Machine-learning estimates, not calculations

With ML-r²SCAN+rVV10, we obtain for monoclinic Ni$_3$Sn$_4$(001) deposited on cubic Fe$_3$O$_4$(100) a work of separation of 1.61 J/m².
Calculations on cubic AcH$_2$(110) deposited on spinel ZnCr$_2$O$_4$(110) with ML-r²SCAN+rVV10 (remark: this method failed a lab check: work of separation) yield a work of separation of 2.55 J/m².
Calculations on hexagonal TiSe(10-10) deposited on hexagonal NbN(10-11) with ML-r²SCAN+rVV10 yield a work of separation of 2.03 J/m².
With ML-r²SCAN+rVV10, we obtain for hexagonal YGa$_2$(11-20) deposited on orthorhombic Ba$_2$ZnSb$_2$(010) (remark: this method failed a lab check: work of separation) a work of separation of 0.97 J/m².
Calculations on FeB-type ZrGe(001) deposited on MgCu2-type YNi$_2$(110) with ML-r²SCAN+rVV10 yield a work of separation of 3.16 J/m².
Calculations on monoclinic Pt$_3$Si(11-1) deposited on cubic ScSb(100) with ML-r²SCAN+rVV10 yield a work of separation of 2.36 J/m².
With ML-r²SCAN+rVV10, we obtain for hexagonal Ti$_2$GaC(0001) deposited on rhombohedral SbI$_3$(01-12) (remark: this method failed a lab check: work of separation) a work of separation of 2.75 J/m².
Calculations on CuPd(110)/ruthenium diboride-type RuB$_2$(210) with ML-r²SCAN+rVV10 (remark: this method has passed no lab check, and failed one on pairs that react) yield a work of separation of 3.45 J/m².
With ML-r²SCAN+rVV10, we obtain for trigonal Pd$_3$P$_2$S$_8$(0001) deposited on cubic GaP(111)A a work of separation of 0.27 J/m².
With ML-r²SCAN+rVV10, we obtain for hexagonal Nb$_3$Se$_4$(11-20) deposited on hexagonal Ti$_3$Se$_4$(11-20) a work of separation of 1.61 J/m².
Calculations on hexagonal Zr(0001) deposited on hexagonal NdGa$_2$(10-12) with ML-r²SCAN+rVV10 yield a work of separation of 2.8 J/m².
Calculations on orthorhombic Fe$_3$Al$_2$Si$_4$(010) deposited on antifluorite Na$_2$Te(110) with ML-r²SCAN+rVV10 (remark: this method failed a lab check: work of separation) yield a work of separation of 0.99 J/m².
With ML-r²SCAN+rVV10, we obtain for Pm-3m SrHg(111) on P63/mmc Pt2Si3(0001) a work of separation of 1.71 J/m².
With ML-r²SCAN+rVV10, we obtain for P41212 Ti5Si4(101) on Pm-3m LaSn3(100) a work of separation of 2.36 J/m².
Calculations on rhombohedral Sr$_3$P$_2$O$_8$(0001) deposited on orthorhombic perovskite YScO$_3$(110) with ML-r²SCAN+rVV10 yield a work of separation of 1.36 J/m².
With ML-r²SCAN+rVV10, we obtain for orthorhombic Ba$_3$P$_4$(110) deposited on defect chalcopyrite ZnAl$_2$Te$_4$(100) a work of separation of 0.56 J/m².